SnMoO4 [Pnna], Sn_Mo + Mo_Sn antisite pair, charge: 0 by ML-r2SCAN -> antisite pair formation energy (nearby sites) 2.54 eV
V5SbP [P4/mmm], V/Sb site exchange, charge: 0 by ML-r2SCAN -> antisite pair formation energy (nearby sites) 2.42 eV